Machine-learning estimates for real and hypothetical materials (not calculations).

RhSi/AlGaN$_{2}$(000$\bar{1}$) interface
functional: ML-r²SCAN with HSE06 band edges
remark: this method failed a lab check
electron barrier: 1.5 eV